Rough figures, taken from calculations and perturbed at random

monoclinic zirconium dioxide, nearest-neighbor Hf<sub>Zr</sub>–F<sub>i</sub> pair
functional: approximate HSE
remark: Hf_Zr–F_i(+1) can rearrange into a lower defect; Hf_Zr–F_i can rearrange into a lower defect; F_i(+1) can rearrange into a lower defect; F_i can rearrange into a lower defect
E<sub>bind</sub> (Hf<sub>Zr</sub>[0] + F<sub>i</sub>[1+] → (Hf<sub>Zr</sub>-F<sub>i</sub>)[1+], positive if bound): 0.26 eV

monoclinic hafnia, nearest-neighbor Zr<sub>Hf</sub>–V<sub>Hf</sub> pair
functional: approximate HSE
remark: the host may rearrange around Zr_Hf–v_Hf(0); the host may rearrange around v_Hf(0)
E<sub>bind</sub> (neutral defects, positive if bound): 0.19 eV

alpha-quartz silica, nearest-neighbor O<sub>i</sub>–O<sub>i</sub> pair
functional: approximate HSE
E<sub>bind</sub> (neutral defects, positive if bound): 1.89 eV

4H-silicon carbide, nearest-neighbor Be<sub>Si</sub>–O<sub>i</sub> pair
functional: approximate HSE
remark: Be_Si–O_i can rearrange into a lower defect
E<sub>bind</sub> (neutral defects, positive if bound): 2.51 eV

ordered Hf<sub>0.5</sub>Zr<sub>0.5</sub>O<sub>2</sub> (Pc, no. 7), nearest-neighbor Si<sub>Hf</sub>–W<sub>Hf</sub> pair, ordered alloy
functional: approximate HSE
transition level ε(3+/2+) measured from the VBM: 0.59 eV